## SnAu<sub>6</sub>Pd<sub>2</sub> (C2/m)
ML-DFT (r2SCAN) results
absorption of a small sphere in water (400 to 700 nm): 22.8 μm²/μm³

## SrMg2Cu2Sn2 (R-3m)
ML-DFT (r2SCAN) results
absorption of a small sphere in water (400 to 700 nm): 9.9 μm²/μm³

## Ga<sub>2</sub>CoLaGe (Amm2)
ML-DFT (r2SCAN) results
absorption of a small sphere in water (400 to 700 nm): 12.6 μm²/μm³

## Cu3AsP3W (P-6m2)
ML-DFT (r2SCAN) results
absorption of a small sphere in water (400 to 700 nm): 12.6 μm²/μm³

## Mn3As5Ir3S3 (Pmm2)
ML-DFT (r2SCAN) results
absorption of a small sphere in water (400 to 700 nm): 11.7 μm²/μm³

## Au<sub>2</sub>MnNdSb<sub>2</sub> (P-3m1)
ML-r²SCAN+rVV10 results
absorption of a small sphere in water (400 to 700 nm): 12.9 μm²/μm³

## PtNi<sub>8</sub>Y<sub>3</sub> (R-3m)
ML-DFT (r2SCAN) results
absorption of a small sphere in water (400 to 700 nm): 16.2 μm²/μm³

## Au<sub>2</sub>Cu<sub>3</sub>Sc (Cmmm)
ML-DFT (r2SCAN) results
absorption of a small sphere in water (400 to 700 nm): 17.1 μm²/μm³